Predictions of a model fitted to DFT for real and hypothetical materials (not calculations):

crystal; symmetry; system; method; remark; result
Si14H13N5O5; No. 2; Vac(O); ML-hybrid DFT (HSE06); further charges may be stable; E(+1/0) - E_VBM 0.8 eV
(SiO2)0.47(ZnO)0.27(ZrO2)0.15(CaO)0.11 glass; -; -; ML-r2SCAN+rVV10; a learned potential made the glass; formation energy per atom -2.8 eV/atom
Cu3B7O13F; No. 219; T = 300 K; ML-DFT (r2SCAN); -; κ_lat without phonon-isotope scattering 2.5 W/mK
Cr2Ge; No. 140; -; ML-r2SCAN, quasi-harmonic to first order; -; mean linear thermal expansion coefficient at 300 K from r2SCAN 17 ppm/°C
monolayer α-In2Se3 (octahedral In down) on Ir(110); -; -; ML-r2SCAN+rVV10 with HSE06 band edges; this method failed a lab check; φBn -0.3 eV
VAg2HgGe3Te3Se5; No. 2; -; ML-r2SCAN+rVV10; without LO-TO splitting; ω_max(Γ) 294 cm^-1
NaCuO2 (0001); No. 152; -; ML-DFT (r2SCAN); -; E_surf 0.5 J/m²
LaPtGe3; Fm-3m; -; ML-DFT (r2SCAN); -; plasma energy ħω_p 4.0 eV
Co72Zr15Y13 glass (at.%); -; -; ML-DFT (r2SCAN); a learned potential made the glass; volumetric mass density 7.5 g/cc
orthorhombic Sb2S3(101)/hexagonal Ta3AlC2(0001) interface; -; -; ML-r2SCAN+rVV10; this method failed a lab check; ideal work of separation 3.2 J/m²
NaSbS2; No. 15; Br(S), in the growth environment that most promotes this defect; ML-r2SCAN with HSE06 band edges; further charges may be stable; defect formation energy E^f for a mid-gap Fermi level 0.9 eV
LiFeP (10-10); No. 194; -; ML-r2SCAN+rVV10; -; workfunction 3.3 eV
Bi14Mo5O36; C2; interstitial Co; an ML model of the study of a defect (r2SCAN, against HSE06's band edges, with one trapped carrier's self-interaction removed); further charges may be stable; defect formation energy (DFE) with EF at the center of the band gap, under defect-favoring growth conditions 0.9 eV
Zr9W4Se; P63/mmc; Se migration by the vacancy mechanism, path: the easiest; ML-r2SCAN on a learned potential's paths; -; migration energy 3.5 eV
P63/mmc SrCuAs(0001) on F-43m SiC(110); -; -; ML-r2SCAN+rVV10 with HSE06 band edges; -; barrier height for holes going from SrCuAs to SiC 1.8 eV
Pd5SnSb; P4/mmm; -; ML-DFT (r2SCAN); -; E_form -0.5 eV/atom
ScZnSi; No. 194; -; ML-DFT (r2SCAN); -; bulk modulus K 98 GPa
MgCrV(SbO4)2F2; P-1; -; ML-r2SCAN+U; -; bulk modulus K 91 GPa
crystalline NbWC2 in contact with amorphous ZrO2, with 7 O/nm² at the interface; -; -; ML-DFT (r2SCAN); "a learned potential made the glass; this method failed a lab check"; effective gate work function φm,eff 4.3 eV
YAg on InAs(110); -; -; ML-DFT (r2SCAN); -; interface energy -1.5 J/m²
LaPtSb; No. 58; -; ML-hybrid DFT (HSE06); -; predicted bandgap energy 0.0 eV
Ac3ThBi4; No. 47; neutral Vac(Bi), bismuth-rich environment; ML-DFT (r2SCAN); -; E_form 3.1 eV
CdCa2WO6; No. 146; -; ML-DFT (r2SCAN); without LO-TO splitting; ω_max(Γ) 807 cm^-1
BaHf2Al3; Immm; (100) surface; ML-r2SCAN+rVV10; -; workfunction 3.3 eV
La6GeAs5; No. 12; -; ML-r2SCAN+rVV10; -; plasma energy ħω_p 2.3 eV
RbCd(SeCN)3; No. 14; -; ML-DFT (r2SCAN); -; effective hole mass 5 m₀
Mg2NiSi2LaZn2; No. 115; -; ML-DFT (r2SCAN); -; plasma energy ħω_p 4.2 eV
Cs3FeO3; No. 12; -; ML-hybrid DFT (HSE06); -; ε∞ 3.4
Fm-3m NaBr(100) on Aem2 Bi2TeO5(100); -; -; ML-r2SCAN+rVV10; this method failed a lab check; ideal work of separation 0.3 J/m²
RbMgCrBr6; No. 163; -; ML-r2SCAN+U+rVV10; -; predicted bandgap energy 2.4 eV
Pr5Y3N8; No. 166; neutral Vac(N), nitrogen-rich environment; ML-DFT (r2SCAN); -; E_form 2.0 eV
Ti; No. 191; La as a dilute alloying solute; ML-DFT (r2SCAN); -; enthalpy of solution from the pure element 1.9 eV